Estimated by a model fitted to DFT

Formula & Theory & Remark & Separation work [J/m2] \\
\hline
Cr2AlC(10-10) (P63/mmc)/BaZrO3(100) (Pm-3m) & ML-r2SCAN+rVV10 & this method failed a lab check: work of separation & 1.2 \\